Estimates, from a fitted model

For each compound: ML-estimated volume per atom [Å^3]; ML-estimated bulk modulus [GPa]; ML-estimated melting temperature [kelvin]; ML-estimated thermal conductivity λ [W/(cm K)]; ML-estimated shear modulus G [gigapascals]
P21/c Ta3FeO8, 11.47 195 2000 0.0289 83
K2Sm4AuCl11, 27.6 28.5 1000 0.0056 12.8
H₁₀Si₄O, 13.49 7.4 270 0.0469 5.5
P1̄ As₂GaK₃, 32.0 20.4 970 0.0129 9.7
Ba3B2O6, 15.79 62 1500 0.0227 15.9
PbBr₄, 36.1 11.3 390 0.0055 4.90
P4₂/mnm Pb₀.₉₄Si₀.₀₆O₂, 13.48 154 1400 0.096 52
V₂NiO₄, 10.29 176 2000 0.065 57